Estimates, from a fitted model

# ML-estimated average atomic volume [Å³]; ML-estimated bulk modulus B [GPa]; ML-estimated Debye temperature θ_D [K]
CaCu2P2H2O9, 10.5 76 488
TiGeIr, 15.1 204 320
K5NaEu2Mo6O24, 16.9 44.4 291
H9C10N2Cl3 (P-1), 11.8 10.6 245
Mn5Ru3, 13.3 161 414
LiAgH2WO5, 11.5 45.7 247
Fe2H4Ge15S2O6, 18.5 40.3 263
ZnH4C4Ga6, 12.4 67 413